Q: What does ML-r²SCAN+rVV10 with HSE06 band edges give for cubic ScPt3(111) on a hexagonal Al5C3N(0001) substrate (remark: this method failed a lab check)?
A: The electron barrier is 0.92 eV.

Q: What does ML-r²SCAN+rVV10 with HSE06 band edges give for bcc Mo(100) on a grossite CaAl4O7(11-1) substrate (remark: this method failed a lab check)?
A: The electron barrier is 1.58 eV.

Q: What does ML-r²SCAN+rVV10 with HSE06 band edges give for trigonal HfTe2(0001) on a hexagonal AlN(10-10) substrate, lattice match 3 (remark: this method failed a lab check)?
A: The electron barrier is 3.85 eV.

Q: What does ML-r²SCAN+rVV10 with HSE06 band edges give for hexagonal Pd2Si(0001) on an orthorhombic SrZrO3(101) substrate (remark: this method failed a lab check)?
A: The electron barrier is 1.86 eV.